Task: estimate the ML-DFT-r2SCAN result for Fr2OsO2F4 (C2/m).
Answer: hole eff. mass 32 mₑ

Q: What does ML-r2SCAN+U give for NaYCo6F16 (P42/nnm)?
A: The hole eff. mass is 26 mₑ.

Q: What does ML-r2SCAN+rVV10 give for H$_{20}$O$_5$Sn$_{13}$ (No. 4)?
A: The hole eff. mass is 1.8 mₑ.

Q: What does ML-DFT-r2SCAN give for Ga$_4$O$_{18}$Si$_5$Zn$_2$ (No. 66)?
A: The hole eff. mass is 6 mₑ.

Task: estimate the ML-r2SCAN+U result for CoO$_6$SnY$_2$ (No. 146).
Answer: hole eff. mass 9 mₑ

Task: estimate the ML-DFT-r2SCAN result for CuF$_8$Mg$_2$ (No. 12).
Answer: hole eff. mass 7 mₑ

Task: estimate the ML-r2SCAN+rVV10 result for Br$_5$HfITl$_2$ (No. 107).
Answer: hole eff. mass 1.1 mₑ

Task: estimate the ML-HSE06 with spin-orbit coupling where it matters, averaged at 300 K, over all directions result for Tm2S3 (R-3c).
Answer: ⟨m$_h$*⟩ (HSE06) 0.9 mₑ

Task: estimate the ML-DFT-r2SCAN result for Br$_4$SeZn (No. 82).
Answer: hole eff. mass 4 mₑ

Q: What does ML-DFT-r2SCAN give for B$_4$Ba$_2$Se$_{13}$ (No. 14)?
A: The hole eff. mass is 2.4 mₑ.

Task: estimate the ML-r2SCAN+rVV10 result for ordered Cs$_{0.25}$Rb$_{0.5}$Li$_{0.25}$Cl (No. 63).
Answer: hole eff. mass 6 mₑ

Task: estimate the ML-r2SCAN+U result for FeAlSeO6 (P-31c).
Answer: hole eff. mass 3.2 mₑ

Task: estimate the ML-r2SCAN+rVV10 result for H$_9$N$_2$O$_3$ReSSi$_{13}$ (No. 2).
Answer: hole eff. mass 4 mₑ

Task: estimate the ML-DFT-r2SCAN result for Mn$_5$O$_{16}$Sr$_6$ (No. 64).
Answer: hole eff. mass 12 mₑ

Task: estimate the ML-HSE06 with spin-orbit coupling where it matters, averaged at 300 K, over all directions result for HgMg3Te4 (P-43m).
Answer: ⟨m$_h$*⟩ (HSE06) 0.8 mₑ

Q: What does an ML model of a calculation of effective masses (r2SCAN on HSE06's structure, without spin-orbit coupling) give for Sr2H2O (P-3m1)?
A: The ⟨m$_h$*⟩ is 0.9 mₑ.

Q: What does ML-r2SCAN+rVV10 give for Se$_4$TiTl$_4$ (No. 14)?
A: The hole eff. mass is 1.7 mₑ.

Q: What does ML-DFT-r2SCAN give for NaAgSnS3 (P21/m)?
A: The hole eff. mass is 1.0 mₑ.

Task: estimate the ML-r2SCAN+rVV10 result for O$_4$Pb$_2$PrRb (No. 59).
Answer: hole eff. mass 1.3 mₑ

Task: estimate the ML-r2SCAN+rVV10, averaged at 300 K result for FNbO$_5$S (No. 14).
Answer: ⟨m$_h$*⟩ 7 mₑ

Q: What does ML-DFT-r2SCAN give for Si16BC14N (P-42m)?
A: The hole eff. mass is 0.7 mₑ.

Q: What does ML-DFT-r2SCAN give for HfPt$_4$Sb$_4$Zr$_2$ (No. 121)?
A: The hole eff. mass is 0.6 mₑ.

Q: What does ML-r2SCAN+rVV10 give for As$_2$GaLiS$_6$ (No. 61)?
A: The hole eff. mass is 2.6 mₑ.

Q: What does ML-r2SCAN+U give for CrF$_8$K$_2$ (No. 12)?
A: The hole eff. mass is 12 mₑ.